Surrogate-model predictions

When interstitial Na next to interstitial F in m-HfO2 is calculated with ML-HSE06, the binding energy of the pair in charge state 0 is 0.67 eV.